compound & space group & functional & maximum g$_{33}$ over all directions [mV m/N] \\
\hline
ScP$_{2}$ & No. 4 & ML-r²SCAN+rVV10 and r²SCAN & 10 \\
Ag4HfS4 & I-42m & ML-r²SCAN & 116 \\
InAlTeO$_{6}$ & No. 102 & ML-r²SCAN & 5 \\
LaLuSi$_{2}$Se$_{6}$ & No. 146 & ML-r²SCAN+rVV10 and r²SCAN & 37 \\
Rb$_{3}$Y$_{3}$(BO$_{3}$)$_{4}$ & No. 186 & ML-r²SCAN & 49 \\
Zr$_{2}$Pd$_{2}$GaSb & No. 122 & ML-r²SCAN & 8 \\
Zn$_{3}$NiSnSF$_{11}$ & No. 143 & ML-r²SCAN+U and HSE06 & 128 \\
Zn$_{4}$MnSe$_{5}$ & No. 82 & ML-r²SCAN+rVV10 and HSE06 & 7 \\
BaCaTeSe & R3m & ML-r²SCAN+rVV10 and r²SCAN & 14 \\
AgGaTeS & Cc & ML-r²SCAN+rVV10 and r²SCAN & 51 \\
RaGe$_{6}$B$_{3}$N$_{11}$ & No. 44 & ML-r²SCAN & 26 \\
TiMnIrGe & No. 216 & ML-r²SCAN & 5 \\
BaMoF$_{7}$ & No. 114 & ML-r²SCAN+U and HSE06 & 26 \\
Cr3V2O7 & Cmc21 & ML-r²SCAN+U and HSE06 & 17 \\
Fr$_{2}$S$_{3}$ & No. 36 & ML-r²SCAN+rVV10 and r²SCAN & 114 \\
Mg4Se3S & Pmm2 & ML-r²SCAN+rVV10 and r²SCAN & 101 \\
Mg$_{2}$InTaN$_{4}$ & No. 31 & ML-r²SCAN & 93 \\
Zn$_{4}$Se$_{3}$O & No. 215 & ML-r²SCAN & 23 \\
Li$_{2}$PbSiSe$_{3}$S & No. 8 & ML-r²SCAN & 105 \\
NaTaWO$_{6}$ & No. 146 & ML-r²SCAN & 86 \\
Co-1212 (Sr$_{2}$YCu$_{2}$CoO$_{7}$) & - & ML-r²SCAN+U and HSE06 & 21 \\
Mg$_{2}$Al$_{6}$NiS$_{12}$ & No. 82 & ML-r²SCAN+rVV10 and r²SCAN & 57 \\
Cd$_{2}$OS & No. 36 & ML-r²SCAN & 224 \\
MgIn$_{2}$ZrN$_{4}$ & No. 31 & ML-r²SCAN & 79 \\
Sr$_{15}$ZrO$_{17}$ & No. 25 & ML-r²SCAN+rVV10 and r²SCAN & 10 \\
CaZnF$_{4}$ & No. 30 & ML-r²SCAN & 60 \\
KGa5Te8 & P2 & ML-r²SCAN & 32 \\
NaCl (sodium chloride) & No. 4 & ML-r²SCAN+rVV10 and r²SCAN & 143 \\
ZnGeAsP & No. 24 & ML-r²SCAN & 8 \\
NaCrSeF5 & P1 & ML-r²SCAN+U and HSE06 & 206 \\
Pr$_{4}$Cu$_{4}$O$_{4}$Se$_{3}$S & No. 99 & ML-r²SCAN & 10 \\